Values estimated by a neural network for materials that may not exist (not first-principles results):

formula  symmetry  functional  remark  result
Y11Ta3O24  P1  ML-DFT (r2SCAN)  -  high-frequency dielectric constant 4.13
Sr3Cu3(AsO4)4  P-1  ML-DFT (r2SCAN)  without LO-TO splitting  highest phonon wavenumber at q = 0 (without LO–TO splitting) 886 cm⁻¹
(21-30)-oriented Ba3MgTe2Se3 surface  P63/mcm  ML-r2SCAN+rVV10  -  E_vac − E_F 3.25 eV
amorphous Fe–B–N–H (15 at.% Fe, 11 at.% B, 13 at.% N and 61 at.% H, 2.170 g/cm3)  -  ML-r2SCAN+rVV10  a learned potential made the glass  tensile modulus 152 GPa